These calculated values have been blurred a little, so none is exact

1. GaP, O_{P}–O_{P} center: approximate HSE association energy (isolated defects minus complex) for (O_{P}-O_{P}) (q = +2) from O_{P} (q = +1) + O_{P} (q = +1) 0.22 eV
2. InGaZnO4 in #10, H_{i}–Al_{Zn} center, ordered mixed crystal: approximate HSE association energy (isolated defects minus complex) for neutral pair from neutral constituents -0.41 eV